Estimates, from a fitted model

Each compound, then its ML-estimated Young's modulus [GPa]
BaNi2 is 51
H4CN3 is 17.0
BCo5Mn4 is 258
TmZn0.6Cu0.4 is 80
Hf0.9Ca0.1C0.98 is 394
Hf3O is 186
Al5Cu4Ir (Pm-3m, cubic) is 188
C3Cr2Ce2 is 173
Ti0.76Zr0.24B2 is 555
TiI0.5Cl1.5 is 36.1
Ba2EuVO6 is 114
Nb11Ge9Mo9N12 is 319
LiCoBrO4 is 61
Hf4Mg3Zr2N is 148
Ce0.54Ho0.46 is 41.9
PbI4O12 is 44.0
NdN0.9C0.1O4 (Pnma, orthorhombic) is 69
HfZr4CN4 is 404
GdFeNi4 (P6/mmm, hexagonal) is 158
Zr3GeC2 is 282
Cr2.19Pd2.81 is 186
Ga0.8In3.2GeS7 is 51
Fe0.35Ni0.65 is 208
AgV3 is 163